# ML estimates

F$\bar{4}$3m ThNiSn(100)/Amm2 BaTiO$_{3}$(100) / ML-r2SCAN+rVV10 (remark: this method failed a lab check) / work of separation: 1.71 J/m²
Fm$\bar{3}$m ZrB$_{12}$(100)/Pm$\bar{3}$m YAg(110), fit 4 / ML-r2SCAN+rVV10 (remark: this method failed a lab check) / work of separation: 3.41 J/m²
Fm-3m Pt(111) on I4/m Ba2CaWO6(001) / ML-r2SCAN+rVV10 (remark: this method failed a lab check) / work of separation: 1.43 J/m²
Fm$\bar{3}$m Al(100)/Pnnm OsP$_{2}$(101) / ML-r2SCAN+rVV10 (remark: this method failed a lab check) / work of separation: 2.86 J/m²
Fm$\bar{3}$m Al(100)/P4$_{2}$/mnm SnO$_{2}$(100), fit 2 / ML-r2SCAN+rVV10 (remark: this method failed a lab check) / work of separation: 2.87 J/m²
F$\bar{4}$3m CdTe(110)/Pmmn RuB$_{2}$(001) / ML-r2SCAN+rVV10 (remark: this method failed a lab check) / work of separation: 1.50 J/m²
P-3m1 TiTe2(0001) on I41/amd WB(001) / ML-r2SCAN+rVV10 (remark: this method failed a lab check) / work of separation: 0.93 J/m²
Cmc2$_{1}$ Si$_{2}$N$_{2}$O(110)/Pnma ScAlO$_{3}$(100) / ML-r2SCAN+rVV10 (remark: this method failed a lab check) / work of separation: 2.44 J/m²
Fm$\bar{3}$m HfB$_{12}$(111)/Fd$\bar{3}$m ZnAl$_{2}$O$_{4}$(111) / ML-r2SCAN+rVV10 (remark: this method failed a lab check) / work of separation: 3.26 J/m²
Pm$\bar{3}$n Nb$_{3}$Te(110)/Pm$\bar{3}$m ScAl$_{3}$(100) / ML-r2SCAN+rVV10 (remark: this method failed a lab check) / work of separation: 3.86 J/m²
P$\bar{3}$1m Ta$_{2}$N(11$\bar{2}$$\bar{1}$)/Pnnm RuP$_{2}$(101) / ML-r2SCAN+rVV10 (remark: this method failed a lab check) / work of separation: 4.18 J/m²
I222 Ag$_{2}$BaSnS$_{4}$(001)/F$\bar{4}$3m BeS(110) / ML-r2SCAN+rVV10 (remark: this method failed a lab check) / work of separation: 0.35 J/m²
Cmcm TlI(001)/F$\bar{4}$3m BeSe(110), fit 2 / ML-r2SCAN+rVV10 (remark: this method failed a lab check) / work of separation: 0.27 J/m²
Fm$\bar{3}$m Ag(111)/R$\bar{3}$m Ge$_{4}$As$_{2}$Te$_{7}$(0001) / ML-r2SCAN+rVV10 (remark: this method failed a lab check) / work of separation: 0.83 J/m²
F-43m ZnS(110) on P-421m BaS3(101) / ML-r2SCAN+rVV10 (remark: this method failed a lab check) / work of separation: 0.49 J/m²
Fd-3m La2Hf2O7(110) on Cmcm ZrSi2(021) / ML-r2SCAN+rVV10 (remark: this method failed a lab check) / work of separation: 1.03 J/m²